Surrogate-model predictions

surrogate r2SCAN+rVV10 predicts that a film of P2$_1$/c Ca$_3$WO$_6$(010) on Cmc2$_1$ Bi$_2$SiO$_5$(110) has an interfacial work of separation of 1.53 J/m^2. surrogate r2SCAN+rVV10 gives a film of P6/mmm YSi$_2$(10$\bar{1}$1) on Pm$\bar{3}$m ErMg(100) an interfacial work of separation of 2.49 J/m^2. surrogate r2SCAN+rVV10 predicts that Fd-3m LaRh2(111) on Fm-3m Ca(100) has an interfacial work of separation of 1.97 J/m^2. surrogate r2SCAN+rVV10 predicts that a film of P4/nmm BiOI(001) on F$\bar{4}$3m InSb(100) has an interfacial work of separation of 0.24 J/m^2.